| compound | space group | theory | result |
|---|---|---|---|
| YAl7Te20 | Cm | ML-r2SCAN+rVV10 | estimated bandgap 1.1 eV |
| NbCoRhPd | Pmmm | ML-DFT (r2SCAN) | ΔH_f -0.3 eV per atom |